# Properties predicted by machine learning for possibly hypothetical materials (not first-principles results)

[ML-r2SCAN] C solute in Mo at 400 K: free energy of segregation to grain boundaries = -2.27 eV
[ML-r2SCAN] Sb solute in Ni at 900 K: free energy of segregation to grain boundaries = -0.72 eV